1. tetragonal LiY8Cu7S16 (P-42m), at T = 300 K: ML-r²SCAN+rVV10 median free path (heat carriers) 23.4 nm